# Surrogate-model predictions for materials that may not exist

When MoOF₂ [I4/mcm, no. 140] is calculated with ML-DFT-r2SCAN, the energy of formation is -2.43 eV/atom.
When AlSi₅ [R-3m, no. 166] is calculated with ML-DFT-r2SCAN, the energy of formation is 0.07 eV/atom.